Learned estimates of DFT results for possibly hypothetical materials (not first-principles results).

ErMoO₄Cl (space group C2/m, No. 12), Fe incorporated on the Er sublattice, in the growth that favours it most by ML-r²SCAN with HSE06 band edges (remark: further charges may be stable) → E_f(q = -1, EF = E_VBM) 4.20 eV
GaGeTe3 (space group No. 148), N_Te, growth conditions giving the lowest defect formation energy by ML-r²SCAN+rVV10 with HSE06 band edges (remark: further charges may be stable) → E_f(q = -1, EF = E_VBM) 3.40 eV